{"formula": "KCO2N5", "sg": "P21/c", "case": "O vacancy", "xc": "ML-DD-RSH-CAM", "remark": "further charges may be stable", "(0/-1) thermodynamic transition level above the valence band edge [eV]": 5.14}
{"formula": "Sr3As4", "sg": "Fdd2", "case": "C on As's site", "xc": "ML-r2SCAN+rVV10 with HSE06 band edges", "remark": "further charges may be stable", "(0/-1) thermodynamic transition level above the valence band edge [eV]": 0.98}
{"formula": "BaZn(BO3)F", "sg": "P-6", "case": "Li on Zn's site", "xc": "ML-HSE06", "remark": "further charges may be stable", "(0/-1) thermodynamic transition level above the valence band edge [eV]": 0.82}
{"formula": "monoclinic dibarium trisilicate", "sg": "P21/c, monoclinic", "case": "substitutional Pt on the Ba site", "xc": "ML-HSE06", "remark": "further charges may be stable", "(0/-1) thermodynamic transition level above the valence band edge [eV]": 3.72}
{"formula": "monoclinic CsSm(CO3)2", "sg": "C2/c, monoclinic", "case": "substitutional F on the O site", "xc": "ML-r2SCAN with HSE06 band edges", "remark": "further charges may be stable; 4f levels left out", "(0/-1) thermodynamic transition level above the valence band edge [eV]": 3.78}
{"formula": "cubic scandium fluoride", "sg": "Pm-3m, cubic", "case": "substitutional O on the F site", "xc": "ML-HSE06", "remark": "further charges may be stable", "(0/-1) thermodynamic transition level above the valence band edge [eV]": 4.38}
{"formula": "Ba2TiS4", "sg": "Pnma", "case": "Zr on Ti's site", "xc": "ML-DD-RSH-CAM", "remark": "further charges may be stable", "(0/-1) thermodynamic transition level above the valence band edge [eV]": 3.62}
{"formula": "monoclinic SrCuScS3", "sg": "P21/m, monoclinic", "case": "Sr monovacancy", "xc": "ML-r2SCAN with HSE06 band edges", "remark": "further charges may be stable", "(0/-1) thermodynamic transition level above the valence band edge [eV]": 0.03}
{"formula": "tetragonal indium(III) telluride", "sg": "I41md, tetragonal", "case": "substitutional Fe on the In site", "xc": "ML-r2SCAN+rVV10 with HSE06 band edges", "remark": "further charges may be stable", "(0/-1) thermodynamic transition level above the valence band edge [eV]": 0.91}
{"formula": "monoclinic Ca2PtSnO6", "sg": "P21/c, monoclinic", "case": "substitutional vanadium on the Sn site", "xc": "ML-r2SCAN with HSE06 band edges", "remark": "further charges may be stable", "(0/-1) thermodynamic transition level above the valence band edge [eV]": 2.08}
{"formula": "monoclinic Ba3Ga2Sb4", "sg": "C2/c, monoclinic", "case": "Ga monovacancy", "xc": "ML-r2SCAN+rVV10 with HSE06 band edges", "remark": "further charges may be stable", "(0/-1) thermodynamic transition level above the valence band edge [eV]": 0.08}
{"formula": "orthorhombic BaLaTlSeS2", "sg": "Cmcm, orthorhombic", "case": "substitutional C on the Se site", "xc": "ML-r2SCAN+rVV10 with HSE06 band edges", "remark": "further charges may be stable", "(0/-1) thermodynamic transition level above the valence band edge [eV]": 1.21}